Machine-learning estimates, not calculations

{"formula": "GaSb", "case": "interstitial Si [+2], zinc-blende", "xc": "surrogate r2SCAN", "migration barrier [eV]": 0.95}
{"formula": "Cu2O", "case": "Br in interstitial configuration in charge state +1, cuprite", "xc": "estimated r2SCAN", "activation energy for migration [eV]": 0.45}
{"formula": "3C-SiC", "case": "+3 state of Lu_C with a neighbouring V_C", "xc": "ML-predicted HSE06", "migration energy [eV]": 6.13}
{"formula": "ZnS", "sg": "F-43m", "case": "Y in interstitial configuration [+3], zinc-blende", "xc": "estimated HSE06", "energy barrier for diffusion (excluding formation) [eV]": 1.33}
{"formula": "W", "sg": "Im-3m", "case": "W-site Br with an adjacent W vacancy, bcc", "xc": "ML-predicted r2SCAN", "kinetic barrier to long-range diffusion [eV]": 2.02}
{"formula": "silicon", "case": "Ti_Si–V_Si complex with charge -1", "xc": "ML-estimated r2SCAN", "diffusion barrier [eV]": 1.9}
{"formula": "GeO2", "case": "interstitial W [+6], α-quartz", "xc": "estimated HSE06", "diffusion barrier [eV]": 1.89}
{"formula": "rock-salt TiN", "case": "Al on the N site paired with a N vacancy", "xc": "ML-predicted r2SCAN", "rate-limiting migration barrier [eV]": 4.08}
{"formula": "ZrO2", "sg": "P42/nmc", "case": "interstitial indium diffusion, tetragonal, charge +3", "xc": "estimated r2SCAN", "migration barrier [eV]": 2.06}
{"formula": "TiSi2", "sg": "Fddd", "case": "vacancy-mediated Ag diffusion, C54, on Si's site, paired with a vacancy of Si", "xc": "estimated r2SCAN", "migration barrier [eV]": 1.34}
{"formula": "CdTe", "sg": "F-43m", "case": "Hf in interstitial configuration [+2], zinc-blende", "xc": "surrogate r2SCAN", "rate-limiting migration barrier [eV]": 1.25}
{"formula": "Ta", "sg": "Im-3m", "case": "F migration by the interstitial mechanism, bcc", "xc": "ML-estimated r2SCAN", "energy barrier for diffusion (excluding formation) [eV]": 0.79}
{"formula": "C", "case": "Fe_i with charge 0, diamond-cubic", "xc": "ML-estimated r2SCAN", "hopping barrier for long-range diffusion [eV]": 1.43}
{"formula": "BeO", "sg": "P63mc", "case": "Sb migration by the interstitial mechanism, wurtzite, charge +1", "xc": "ML-predicted r2SCAN", "diffusion barrier [eV]": 1.41}
{"formula": "CaF2", "sg": "Fm-3m", "case": "-1 state of N(F) diffusing via V(F), fluorite-type", "xc": "surrogate r2SCAN", "migration barrier [eV]": 1.46}
{"formula": "BAs", "sg": "F-43m", "case": "diffusing Mn interstitials [+2], zinc-blende", "xc": "surrogate r2SCAN", "hopping barrier for long-range diffusion [eV]": 1.88}
{"formula": "garnet Y3Al5O12", "case": "diffusing Sc interstitials with charge +3", "xc": "ML-estimated r2SCAN", "migration barrier [eV]": 1.14}
{"formula": "LiTaO3", "case": "interstitially diffusing Be in the +2 charge state, rhombohedral", "xc": "ML-r2SCAN", "diffusion barrier [eV]": 1.03}
{"formula": "WS2", "case": "interstitial Cl atoms with charge +1, bulk 2H", "xc": "ML-estimated r2SCAN", "energy barrier for diffusion (excluding formation) [eV]": 0.61}
{"formula": "rutile TiO2", "case": "Ag on interstitial sites in the +3 charge state", "xc": "ML-predicted HSE06", "migration barrier [eV]": 0.84}
{"formula": "AlN", "sg": "P63mc", "case": "Hf migration by the interstitial mechanism, wurtzite, charge +2", "xc": "ML-predicted r2SCAN", "migration enthalpy [eV]": 1.92}
{"formula": "TaC", "case": "vacancy-assisted Zn on Ta sites (with V_Ta), rock-salt", "xc": "ML-predicted r2SCAN", "rate-limiting migration barrier [eV]": 4.36}
{"formula": "Y2O3", "sg": "Ia-3", "case": "diffusing Pd interstitials, q = +3, bixbyite", "xc": "surrogate r2SCAN", "migration energy [eV]": 1.63}
{"formula": "In0.5Ga0.5As, with In and Ga in alternate (001) planes (the real alloy is mostly random)", "case": "Fe atom at an interstitial site, q = 0", "xc": "estimated HSE06", "activation energy for migration [eV]": 0.32}